amorphous Ge-S-In (35 at.% S and 23 at.% In, balance Ge) by ML-r²SCAN+rVV10 (remark: a learned potential made the glass) → mass density (ρ) 4.77 g/cm³
amorphous Ge29Mg19Se52 by ML-r²SCAN+rVV10 (remark: a learned potential made the glass) → mass density (ρ) 4.32 g/cm³
amorphous Te-S-Ge (33 at.% S and 19 at.% Ge, balance Te) by ML-r²SCAN+rVV10 (remark: a learned potential made the glass) → mass density (ρ) 4.43 g/cm³
amorphous Si47Mg31Ni22 oxynitride with 45% N by ML-r²SCAN+rVV10 (remark: a learned potential made the glass) → mass density (ρ) 3.26 g/cm³
amorphous Y-Te-Se (28 at.% Te and 24 at.% Se, balance Y) by ML-r²SCAN+rVV10 (remark: a learned potential made the glass) → mass density (ρ) 5.37 g/cm³
amorphous B-Ta-Se (27 at.% Ta and 19 at.% Se, balance B) by ML-r2SCAN (remark: a learned potential made the glass) → mass density (ρ) 8.63 g/cm³
amorphous Hf-Te-S-Sb (41 at.% Te, 11 at.% S and 4 at.% Sb, balance Hf) by ML-r²SCAN+rVV10 (remark: a learned potential made the glass) → mass density (ρ) 8.95 g/cm³
amorphous Zr86Y14 oxide by ML-r²SCAN+rVV10 (remark: a learned potential made the glass) → mass density (ρ) 5.48 g/cm³
amorphous Si$_{32.1}$Ca$_{11.3}$O$_{18.7}$N$_{37.9}$ by ML-r²SCAN+rVV10 (remark: a learned potential made the glass) → mass density (ρ) 2.91 g/cm³
amorphous As-Bi-Si (39 at.% Bi and 11 at.% Si, balance As) by ML-r²SCAN+rVV10 (remark: a learned potential made the glass) → mass density (ρ) 6.31 g/cm³
amorphous Al48Li32Te20 oxide by ML-r²SCAN+rVV10 (remark: a learned potential made the glass) → mass density (ρ) 3.67 g/cm³
amorphous Zr$_{20}$Hf$_{9.6}$Si$_{8.8}$O$_{30.8}$N$_{30.8}$ by ML-r²SCAN+rVV10 (remark: a learned potential made the glass) → mass density (ρ) 6.22 g/cm³
amorphous barium niobium yttrium oxide (Ba$_{0.64}$Nb$_{0.23}$Y$_{0.13}$O$_{1.41}$) by ML-r²SCAN+rVV10 (remark: a learned potential made the glass) → mass density (ρ) 5.21 g/cm³
amorphous Al57Ba29Si14 oxynitride with 34% N by ML-r²SCAN+rVV10 (remark: a learned potential made the glass) → mass density (ρ) 3.97 g/cm³
Fe-Co-B-Si glass (17 at.% Co, 8 at.% B and 5 at.% Si, balance Fe) by ML-r2SCAN (remark: a learned potential made the glass) → mass density (ρ) 7.56 g/cm³
amorphous zirconium lanthanum titanium hafnium oxide (Zr$_{0.29}$La$_{0.29}$Ti$_{0.23}$Hf$_{0.19}$O$_{1.855}$) by ML-r²SCAN+rVV10 (remark: a learned potential made the glass) → mass density (ρ) 6.16 g/cm³